Estimated by a model fitted to DFT

monoclinic hafnium oxide [No. 14], complex of carbon in an interstitial position and calcium on the hafnium site (C(i)–Ca(Hf)) by ML-HSE06 (remark: shallow levels aren't counted) => (-3/-4) level's depth below the conduction band minimum 1.43 eV
4H-silicon carbide [No. 186], complex of sodium in an interstitial position and gallium on the carbon site (Na(i)–Ga(C)) by ML-estimated HSE06 (remark: shallow levels aren't counted) => (+2/+1) level relative to the valence band maximum 0.21 eV